According to ML-r2SCAN, a dilute Sn dopant in cubic Cu (Pm-3n) has a solution energy relative to the elemental solute of 0.53 eV.

According to ML-r2SCAN+rVV10 with HSE06 band edges, the selenium vacancy (V_Se) in monoclinic Li1 Se2 Tb1 (Pm) (under the most favorable growth conditions for the defect) (remark: further charges may be stable) has a formation energy with the Fermi level at midgap of 0.32 eV.

At the ML-r2SCAN+rVV10 level, triclinic C3H12CaN2O9S (P-1) shows a predicted VBM–CBM gap of 4.40 eV.

According to ML-r2SCAN, RhPb on a CdSe(10-10) substrate has a γ_int of 0.43 J m⁻².

At the ML-r2SCAN level, monoclinic Ba6 Ga1 Pd2 (P2_1/m) shows a shear modulus G of 6.6 GPa.

According to ML-r2SCAN+U, rhombohedral Cu1 Li1 O2 (R-3m) has an average electron effective mass of 1.08 m₀.

At the ML-r2SCAN+rVV10 level, MnPdS6 (P1) shows a shear modulus G of 20.5 GPa.

At the ML-HSE06 level, Ti3TaS2 (Cmcm) shows a predicted VBM–CBM gap of 0.00 eV.

At the ML-HSE06 level, a substitutional magnesium impurity at the aluminum site (Mg_Al) in tetragonal Al1 Cu2 In1 Te4 (I-42m) (remark: further charges may be stable) shows an acceptor ionization energy (0/-) of 0.05 eV.

According to ML-r2SCAN with HSE06 band edges, the oxygen vacancy (V_O) in rhombohedral O12 Re1 Sc6 (R-3) (remark: further charges may be stable) has a charge-state transition level (+/0) referenced to the VBM of 1.67 eV.

At the ML-r2SCAN level, La2Be2Zn4C3O15 (Pnma) shows an ion-clamped dielectric constant of 3.47.

At the ML-r2SCAN level, trigonal Os3 Sb1 Ti2 (P-3m1) shows a heat of formation of -0.35 eV per atom.

According to ML-r2SCAN, VNi3 on AlGaN2(000-1) has a γ_int of 2.02 J m⁻².

At the ML-r2SCAN with HSE06 band edges level, LaPd3 on Si(001) (remark: this method failed a lab check) shows an electron injection barrier of 0.47 eV.

At the ML-r2SCAN+rVV10 level, a-P2O5–In2O3–MgO (75.7 mol% P2O5, 11.2 mol% In2O3, 13.1 mol% MgO) (remark: a learned potential made the glass) shows an elastic modulus of 54 GPa.

According to ML-HSE06, Rb2TlAuIBr (R3m) has a predicted VBM–CBM gap of 2.26 eV.

According to ML-r2SCAN+rVV10, NbO2F (R-3m) has a heat of formation of -3.00 eV per atom.

According to ML-r2SCAN, tetragonal Ba2 Ga4 Mn1 Zn3 (P-4m2) has a K_0 of 51.8 GPa.

At the ML-r2SCAN+rVV10 level, the (301) facet of orthorhombic Cs1 F6 Ga1 Mn1 (Imma) shows a γ_surf of 0.60 J m⁻².

According to ML-HSE06+SOC, the Si/InxAl1−xAs (x = 0.25) heterojunction, coherently strained to (001)-oriented ZnSe (remark: this method failed a lab check) has a ΔE_v (Si relative to In0.25Al0.75As) of 0.19 eV.

According to ML-r2SCAN+rVV10, orthorhombic Ag12 S4 Se10 Zn5 (I222) has a heat of formation of -0.25 eV per atom.

At the ML-r2SCAN level, orthorhombic Rh4 Sb1 (Imma) shows a predicted VBM–CBM gap of 0.00 eV.

At the ML-r2SCAN level, orthorhombic Cu1 Pt2 W1 (Pmmn) shows a predicted VBM–CBM gap of 0.00 eV.

At the ML-r2SCAN level, AgCdGaTe3 (Cm) shows a κ_L (avg., isotopically pure, 300 K, r2SCAN-BTE) of 1.84 W m⁻¹ K⁻¹.

At the ML-r2SCAN+rVV10 level, rhombohedral YI3(0001) grown on orthorhombic SrCaGe(001) (remark: this method failed a lab check) shows a W_sep of 0.48 J m⁻².

At the ML-r2SCAN+rVV10 level, cubic PtP2(110) grown on cubic GaSb(110) (remark: this method failed a lab check) shows a W_sep of 1.48 J m⁻².

At the ML-r2SCAN level, tetragonal Ir2 Sc1 Si2 (I4/mmm) shows an intrinsic resistivity at 300 K of 21.0 μΩ cm.

According to ML-r2SCAN with HSE06 band edges, CoZn13 on a SiGe(001) substrate (remark: this method failed a lab check) has an electron injection barrier of 0.70 eV.

According to ML-PBEsol, tetragonal Co3 Cu1 Ge1 Ni3 (P4_2/mmc) has an intrinsic resistivity at 300 K of 8.9 μΩ cm.

According to ML-r2SCAN+rVV10 with HSE06 band edges, Im-3m Fe(100) on R-3c Fe2O3(0001) (remark: this method failed a lab check) has an electron injection barrier of 1.02 eV.

At the ML-r2SCAN+rVV10 level, cubic TbZn(100) grown on tetragonal HfO2(001) (remark: this method failed a lab check) shows a W_sep of 2.24 J m⁻².

At the ML-r2SCAN+rVV10 with HSE06 band edges level, Cu3Au(111) on a rutile-structured MgF2(101) substrate shows an electron injection barrier of 3.47 eV.